Learned estimates of DFT results for real and hypothetical materials (not simulated directly):

[ML-DFT-r2SCAN] YZn3Au3F18 [Fmm2], at 300 K: mode-heat-capacity-weighted average anharmonic linewidth as a percentage of frequency = 5.19
[ML-DFT-r2SCAN] monoclinic CaTe2O5 [#14], absolute temperature 300 K: mode-heat-capacity-weighted average anharmonic linewidth as a percentage of frequency = 3.57
[ML-r²SCAN+rVV10] hexagonal Fr3Ru2Cl9 [#194], absolute temperature 300 K: mode-heat-capacity-weighted average anharmonic linewidth as a percentage of frequency = 3.37
[ML-DFT-r2SCAN] rhombohedral GaNb3(VO4)6 [#146], absolute temperature 300 K: mode-heat-capacity-weighted average anharmonic linewidth as a percentage of frequency = 5.35